{"compound": "NaTiOF3", "space_group": "P21/c", "system": "(100) surface plane", "method": "ML-r2SCAN+U", "ionization energy [eV]": 7.63}
{"compound": "C5H5BBrNO2", "space_group": "P21/c", "system": "(011) surface plane", "method": "ML-DFT-r2SCAN", "ionization energy [eV]": 6.18}
{"compound": "TiPPb2O7", "space_group": "I222", "system": "(101) surface plane", "method": "ML-DFT-r2SCAN", "ionization energy [eV]": 5.91}
{"compound": "CdLa2Se4", "space_group": "R-3m", "system": "(0001) surface", "method": "ML-r2SCAN+rVV10", "ionization energy [eV]": 6.66}
{"compound": "RbB4CN3", "space_group": "Cmcm", "system": "(001) surface", "method": "ML-DFT-r2SCAN", "ionization energy [eV]": 1.21}
{"compound": "Na6GaP3", "space_group": "P-1", "system": "(120) surface plane", "method": "ML-DFT-r2SCAN", "ionization energy [eV]": 2.79}
{"compound": "Cs3BS3", "space_group": "P21/c", "system": "(12-1) surface plane", "method": "ML-r2SCAN+rVV10", "ionization energy [eV]": 3.38}
{"compound": "NiMo2N2S2", "space_group": "P-3m1", "system": "(0001) surface", "method": "ML-DFT-r2SCAN", "ionization energy [eV]": 5.51}
{"compound": "LiScBr4", "space_group": "P2/c", "system": "(11-1) surface plane", "method": "ML-DFT-r2SCAN", "ionization energy [eV]": 7.44}
{"compound": "double perovskite Ba2MgUO6", "system": "(110) surface plane", "method": "ML-r2SCAN+U", "ionization energy [eV]": 5.69}
{"compound": "CaCdZn(SO4)F4", "space_group": "I-4m2", "system": "(100) surface plane", "method": "ML-DFT-r2SCAN", "ionization energy [eV]": 7.80}
{"compound": "Tl2Sr2TiNb2O10", "space_group": "Ccc2", "system": "(100) surface plane", "method": "ML-DFT-r2SCAN", "ionization energy [eV]": 5.59}